# Approximate values from a learned model for real and hypothetical materials

With ML-HSE06 + SOC, we obtain for the GaSb₀.₅₆₂₅As₀.₄₃₇₅/In₀.₁₈₇₅Al₀.₅Ga₀.₃₁₂₅P₀.₁₈₇₅Sb₀.₈₁₂₅ heterojunction grown on AlAs₀.₆₈₇₅Sb₀.₃₁₂₅(110) (remark: this method failed a lab check) a ΔEc (In₀.₁₈₇₅Al₀.₅Ga₀.₃₁₂₅P₀.₁₈₇₅Sb₀.₈₁₂₅ relative to GaAs₀.₄₃₇₅Sb₀.₅₆₂₅) of 0.10 eV. Calculations on the Ga₀.₅₆₂₅In₀.₄₃₇₅As/Al₀.₈₇₅Ga₀.₁₂₅As₀.₆₈₇₅Sb₀.₃₁₂₅ heterojunction grown on InP(001) with ML-HSE06 + SOC (remark: this method failed a lab check) yield a ΔEc (Al₀.₈₇₅Ga₀.₁₂₅As₀.₆₈₇₅Sb₀.₃₁₂₅ relative to In₀.₄₃₇₅Ga₀.₅₆₂₅As) of 0.80 eV. With ML-HSE06 + SOC, we obtain for InAs/In0.4375Ga0.5625As0.5Sb0.5 on InP(001) (remark: this method failed a lab check) a ΔEc (In₀.₄₃₇₅Ga₀.₅₆₂₅As₀.₅Sb₀.₅ relative to InAs) of 0.49 eV. Calculations on the Al₀.₄₃₇₅In₀.₅₆₂₅As/Hg₀.₅Cd₀.₅S₀.₉₃₇₅Se₀.₀₆₂₅ heterojunction grown on InAs(001) with ML-HSE06 + SOC (remark: this method failed a lab check) yield a ΔEc (Hg₀.₅Cd₀.₅S₀.₉₃₇₅Se₀.₀₆₂₅ relative to In₀.₅₆₂₅Al₀.₄₃₇₅As) of -0.67 eV. With ML-HSE06 + SOC, we obtain for AlAs/Si0.125Ge0.875 on GaAs(001) (remark: this method failed a lab check) a ΔEc (Si₀.₁₂₅Ge₀.₈₇₅ relative to AlAs) of 0.04 eV. With ML-HSE06 + SOC, we obtain for the Zn₀.₇₅Cd₀.₂₅Se₀.₂₅Te₀.₇₅/Al₀.₅₆₂₅Ga₀.₄₃₇₅As₀.₁₂₅Sb₀.₈₇₅ heterojunction grown on InP(001) (remark: this method failed a lab check) a ΔEc (Al₀.₅₆₂₅Ga₀.₄₃₇₅As₀.₁₂₅Sb₀.₈₇₅ relative to Zn₀.₇₅Cd₀.₂₅Se₀.₂₅Te₀.₇₅) of 0.15 eV. With ML-HSE06 + SOC, we obtain for the GaSb₀.₅As₀.₅/Cd₀.₆₈₇₅Mg₀.₃₁₂₅Se₀.₉₃₇₅Te₀.₀₆₂₅ heterojunction grown on ZnTe(001) (remark: this method failed a lab check) a ΔEc (Cd₀.₆₈₇₅Mg₀.₃₁₂₅Se₀.₉₃₇₅Te₀.₀₆₂₅ relative to GaAs₀.₅Sb₀.₅) of 0.03 eV. With ML-HSE06 + SOC, we obtain for the GaP/GaSb₀.₁₂₅As₀.₈₇₅ heterojunction grown on InP(001) (remark: this method failed a lab check) a ΔEc (GaAs₀.₈₇₅Sb₀.₁₂₅ relative to GaP) of -0.15 eV.